Neural-network predictions for known or invented materials (not simulated directly).

amorphous GeAsSe (atomic ratio Ge:As:Se = 12:22:66) was studied in ML-r2SCAN+rVV10 (remark: a learned potential made the glass), where its material density equals 4.26 g/cc. amorphous Mo45Ga32Ag23 oxide was studied in ML-r2SCAN+rVV10 (remark: a learned potential made the glass), where its material density equals 5.51 g/cc. Within ML-r2SCAN+rVV10, amorphous Zn55In31Ge14 oxide (remark: a learned potential made the glass) is found to have a material density of 5.88 g/cc. amorphous Al–Ta–Nb–O (25.4 at.% Al, 6.8 at.% Ta, 3.6 at.% Nb and 64.2 at.% O) was studied in ML-r2SCAN+rVV10 (remark: a learned potential made the glass), where its material density equals 4.67 g/cc. Within ML-r2SCAN+rVV10, amorphous Si70Al13Zr9B8 oxide (remark: a learned potential made the glass) is found to have a material density of 2.48 g/cc. Within ML-r2SCAN+rVV10, amorphous Al–Si–Mg–O (17.1 at.% Al, 13.6 at.% Si, 8.2 at.% Mg and 61.1 at.% O) (remark: a learned potential made the glass) is found to have a material density of 2.80 g/cc. Within ML-r2SCAN+rVV10, amorphous Hf–Zr–Ta–O (14.1 at.% Hf, 10.6 at.% Zr, 7.4 at.% Ta and 67.9 at.% O) (remark: a learned potential made the glass) is found to have a material density of 7.86 g/cc. Within ML-r2SCAN+rVV10, amorphous Al–Nb–O (25.9 at.% Al, 10.1 at.% Nb and 64 at.% O) (remark: a learned potential made the glass) is found to have a material density of 3.81 g/cc. Within ML-r2SCAN+rVV10, amorphous Ti–Si–Nb–O (13.8 at.% Ti, 10.2 at.% Si, 8 at.% Nb and 68 at.% O) (remark: a learned potential made the glass) is found to have a material density of 3.42 g/cc. Within ML-r2SCAN+rVV10, amorphous GeAsSe (atomic ratio Ge:As:Se = 1:22:77) (remark: a learned potential made the glass) is found to have a material density of 4.32 g/cc. amorphous ZnGeSbS (atomic ratio Zn:Ge:Sb:S = 11:20:33:36) was studied in ML-r2SCAN+rVV10 (remark: a learned potential made the glass), where its material density equals 4.62 g/cc. Within ML-r2SCAN+rVV10, amorphous InGeAsTe (atomic ratio In:Ge:As:Te = 8:36:4:52) (remark: a learned potential made the glass) is found to have a material density of 5.55 g/cc. amorphous NiSi (atomic ratio Ni:Si = 78:22) was studied in ML-r2SCAN meta-GGA (remark: a learned potential made the glass), where its material density equals 8.02 g/cc. Within ML-r2SCAN+rVV10, amorphous Zr57Al30B13 oxide (remark: a learned potential made the glass) is found to have a material density of 4.57 g/cc. amorphous Zn47Ga40Sn13 oxide was studied in ML-r2SCAN+rVV10 (remark: a learned potential made the glass), where its material density equals 5.61 g/cc. amorphous Si46Al40Y14 oxynitride with 50% N was studied in ML-r2SCAN+rVV10 (remark: a learned potential made the glass), where its material density equals 3.36 g/cc. amorphous Al–Hf–Si–Y–O (11.3 at.% Al, 9.5 at.% Hf, 8.7 at.% Si, 6.9 at.% Y and 63.6 at.% O) was studied in ML-r2SCAN+rVV10 (remark: a learned potential made the glass), where its material density equals 5.17 g/cc. amorphous B–Ti–Al–O (29.2 at.% B, 5.4 at.% Ti, 4.3 at.% Al and 61.1 at.% O) was studied in ML-r2SCAN+rVV10 (remark: a learned potential made the glass), where its material density equals 2.25 g/cc. Within ML-r2SCAN+rVV10, amorphous Al–Ba–Si–O (23.2 at.% Al, 10.6 at.% Ba, 6.9 at.% Si and 59.3 at.% O) (remark: a learned potential made the glass) is found to have a material density of 3.63 g/cc. Within ML-r2SCAN+rVV10, amorphous Si22Se69Te9 (remark: a learned potential made the glass) is found to have a material density of 3.79 g/cc. Within ML-r2SCAN meta-GGA, amorphous W23Ni37Na30Ta10 (remark: a learned potential made the glass) is found to have a material density of 8.38 g/cc. amorphous Al–B–Zr–Ge–O–N (22.5 at.% Al, 8.9 at.% B, 6.8 at.% Zr, 4.2 at.% Ge, 34.6 at.% O and 23 at.% N) was studied in ML-r2SCAN+rVV10 (remark: a learned potential made the glass), where its material density equals 3.61 g/cc. Within ML-r2SCAN+rVV10, amorphous Si34Ge12Se54 (remark: a learned potential made the glass) is found to have a material density of 3.57 g/cc. Within ML-r2SCAN+rVV10, amorphous Hf57La22Y18Zn3 oxide (remark: a learned potential made the glass) is found to have a material density of 7.86 g/cc.